Estimates from a network trained on simulations for possibly hypothetical materials

When BaMnTeO₆ [P312, trigonal] (T/K = 300) is calculated with ML-r2SCAN+U, the κ_lat without phonon-isotope scattering is 8.2 W/m·K. When NaSiBO₄ [I4̄, tetragonal] is calculated with ML-r2SCAN meta-GGA, the direction-averaged phonon thermal conductivity of the isotopically pure crystal at room temperature from the Boltzmann transport equation with r2SCAN is 10.9 W/m·K.